Rough figures, taken from calculations and perturbed at random

Within approximate HSE06, a complex of a Mg atom occupying a Hf site and a H atom at an interstitial site in monoclinic HfO2 (remark: the host may rearrange around Mg_Hf–H_i(+1)) is found to have a pair binding energy (Mg_Hf(0) + H_i(+1) → Mg_Hf–H_i(+1)) of 0.56 eV.
C on the Al site next to substitutional Si on the Al sublattice in corundum (Al2O3) was studied in approximate HSE06 (remark: the host may rearrange around C_Al(-2)), where its charge-conserving binding energy for C_Al(-2) + Si_Al(+1) → C_Al–Si_Al(-1) equals 1.54 eV.
Within approximate HSE06, a complex of a carbon atom occupying a silicon site and a chlorine atom at an interstitial site in silicon is found to have a binding energy for C_Si(0) + Cl_i(+1) → C_Si–Cl_i(+1) of 0.27 eV.
Within approximate HSE06, a complex of the V_Si defect and one H atom in an interstitial position at nearest-neighbour separation in beta-SiC (remark: v_Si–H_i can rearrange into a lower defect; v_Si can rearrange into a lower defect) is found to have a complex binding energy for total charge 0 of 4.21 eV.
Within approximate HSE06, the F_O-N_O pair in monoclinic ZrO2 is found to have a transition level for 0/-1 relative to the VBM of 5.44 eV.
C replacing an O atom next to Ti replacing a Hf atom in HfZrO4 [Pc] (an ordered alloy) was studied in approximate HSE06 (remark: some electrons of C_O–Ti_Hf(-3) may be the host's own), where its binding energy (positive if they attract) (C_O(-2) + Ti_Hf(-1) → C_O–Ti_Hf(-3)) equals -0.4 eV.
The V_N defect next to Al substituting for Ga in wurtzite GaN was studied in approximate HSE06, where its E_B (neutral) equals -0.55 eV.
A single H interstitial as a nearest neighbour of an empty Ga lattice site in zinc-blende GaAs was studied in approximate HSE06 (remark: v_Ga–H_i can rearrange into a lower defect; v_Ga can rearrange into a lower defect), where its complex binding energy, v_Ga(-1) + H_i(+1) → v_Ga–H_i(0) equals 1.93 eV.
Interstitial Na beside B replacing a Si atom in α-quartz SiO2 was studied in approximate HSE06, where its binding energy (positive if they attract) (B_Si(0) + Na_i(+1) → B_Si–Na_i(+1)) equals 0.76 eV.
The first-neighbour pair formed by the In vacancy and Hf substituting for In in bixbyite In2O3 [Ia-3] was studied in approximate HSE06 (remark: the host may rearrange around Hf_In–v_In(+1)), where its stabilization energy of the pair in Hf_In(+1) + v_In(0) → Hf_In–v_In(+1) equals 0.55 eV.